Surrogate-model predictions for possibly hypothetical materials:

[ML-r2SCAN+rVV10] MnGe3Br8 (#14), (1 0 0) facet: specific surface energy = 0.17 J m-2
[ML-r2SCAN+rVV10] GaGeSiP (#147), (11-22) facet: specific surface energy = 1.18 J m-2